Task: estimate the ML-DFT-r2SCAN result for trigonal NaNiInF₆ in P3̄1c.
Answer: VB1–VB2 splitting 0.00 eV

Q: What does ML-DFT-r2SCAN give for Sc6MnPd5 in Immm?
A: The longitudinal sound velocity is 5.0 km/s.